monoclinic calcium lanthanum iridium oxide (Ca2LaIrO6) (P21/c) (temperature: 300 K) was studied in ML-r2SCAN, where its lattice part of the thermal conductivity along c equals 2.22 W/(m K).
Within ML-r2SCAN, Al3InGaAsO10 (P2) (at 300 K) is found to have a lattice part of the thermal conductivity along c of 12.3 W/(m K).
Within ML-r2SCAN+rVV10, CaZnSnSe4 (Pm) (at 300 K) is found to have a lattice part of the thermal conductivity along c of 0.98 W/(m K).
Within ML-r2SCAN, tetragonal gadolinium chromium borate (I-42m) (temperature: 300 K) is found to have a lattice part of the thermal conductivity along c of 8.0 W/(m K).
monoclinic Se6SnTeZn (C2) (temperature: 300 K) was studied in ML-r2SCAN+U, where its lattice part of the thermal conductivity along c equals 1.63 W/(m K).
Within ML-r2SCAN, La2As3H3S9 (Cc) (at 300 K) is found to have a lattice part of the thermal conductivity along c of 0.73 W/(m K).
orthorhombic beryllium gallium phosphide (Be3Ga2P4) (Pnnm) (temperature: 300 K) was studied in ML-r2SCAN, where its lattice part of the thermal conductivity along c equals 12.5 W/(m K).
orthorhombic bismuth orthoborate (Pnma) (temperature: 300 K) was studied in ML-r2SCAN, where its lattice part of the thermal conductivity along c equals 1.95 W/(m K).
Within ML-r2SCAN+rVV10, orthorhombic calcium bismuth arsenide (Ca3BiAs) (Pmmn) (temperature: 300 K) is found to have a lattice part of the thermal conductivity along c of 0.84 W/(m K).
Within ML-r2SCAN+rVV10, Zn3In2Se6 (R3) (at 300 K) is found to have a lattice part of the thermal conductivity along c of 4.6 W/(m K).
tetragonal Al6CsKN4O4 (P-421m) (temperature: 300 K) was studied in ML-r2SCAN, where its lattice part of the thermal conductivity along c equals 2.43 W/(m K).
orthorhombic silver calcium gold oxide (AgCa2AuO2) (Pnnm) (temperature: 300 K) was studied in ML-r2SCAN, where its lattice part of the thermal conductivity along c equals 2.10 W/(m K).
Within ML-r2SCAN, orthorhombic Ga5P3SSe2 (Pmm2) (temperature: 300 K) is found to have a lattice part of the thermal conductivity along c of 14.9 W/(m K).
trigonal manganese(IV) oxide (P-3m1) (temperature: 300 K) was studied in ML-r2SCAN+U+rVV10, where its lattice part of the thermal conductivity along c equals 8.5 W/(m K).
monoclinic Co2O7PV (Cm) (temperature: 300 K) was studied in ML-r2SCAN+U, where its lattice part of the thermal conductivity along c equals 3.33 W/(m K).
Gd2CrO6 (C2/c) (at 300 K) was studied in ML-r2SCAN, where its lattice part of the thermal conductivity along c equals 2.36 W/(m K).
Within ML-r2SCAN, CdMgS2 (Pna21) (at 300 K) is found to have a lattice part of the thermal conductivity along c of 7.0 W/(m K).
Within ML-r2SCAN, monoclinic CaO8Sn2SrZr (C2/m) (temperature: 300 K) is found to have a lattice part of the thermal conductivity along c of 3.49 W/(m K).
orthorhombic As2B5PSe3 (Pmm2) (temperature: 300 K) was studied in ML-r2SCAN, where its lattice part of the thermal conductivity along c equals 52 W/(m K).
Within ML-r2SCAN, tetragonal zinc iridium niobium oxide (ZnIrNbO6) (P42nm) (temperature: 300 K) is found to have a lattice part of the thermal conductivity along c of 4.6 W/(m K).
Within ML-r2SCAN, AlSbO4 (P3121) (at 300 K) is found to have a lattice part of the thermal conductivity along c of 7.1 W/(m K).
orthorhombic HoNaS4Si (P212121) (temperature: 300 K) was studied in ML-r2SCAN+rVV10, where its lattice part of the thermal conductivity along c equals 0.53 W/(m K).
Within ML-r2SCAN+U, DyVO3 (Pnma) (at 300 K) is found to have a lattice part of the thermal conductivity along c of 7.0 W/(m K).
Zn3SeS2 (Cc) (at 300 K) was studied in ML-r2SCAN, where its lattice part of the thermal conductivity along c equals 18.6 W/(m K).
Within ML-r2SCAN, orthorhombic magnesium tin phosphide (MgSnP2) (Pna21) (temperature: 300 K) is found to have a lattice part of the thermal conductivity along c of 18.6 W/(m K).
BiSbTe3 (P-31m) (at 300 K) was studied in ML-r2SCAN+rVV10, where its lattice part of the thermal conductivity along c equals 0.62 W/(m K).
Within ML-r2SCAN+U, rhombohedral magnesium nickel platinum oxide (Mg14NiPtO16) (R-3m) (temperature: 300 K) is found to have a lattice part of the thermal conductivity along c of 13.6 W/(m K).
Within ML-r2SCAN+rVV10, orthorhombic barium yttrium indium sulfide (Ba2YInS5) (Cmc21) (temperature: 300 K) is found to have a lattice part of the thermal conductivity along c of 1.59 W/(m K).
tetragonal F6Ni4O (P42/nmc) (temperature: 300 K) was studied in ML-r2SCAN, where its lattice part of the thermal conductivity along c equals 9.1 W/(m K).
monoclinic indium aluminum nitride (In2AlN3) (Cc) (temperature: 300 K) was studied in ML-r2SCAN, where its lattice part of the thermal conductivity along c equals 50 W/(m K).
Within ML-r2SCAN+rVV10, tetragonal ordered Rb2Te0.8S0.2 (I4/m) (temperature: 300 K) is found to have a lattice part of the thermal conductivity along c of 0.96 W/(m K).
Te(SO4)2 (Pnma) (at 300 K) was studied in ML-r2SCAN, where its lattice part of the thermal conductivity along c equals 1.26 W/(m K).